Q: What does ML-r2SCAN meta-GGA give for the (110) surface of CaTi₃N₄ (Cmmm)?
A: The work function Φ is 2.7 eV.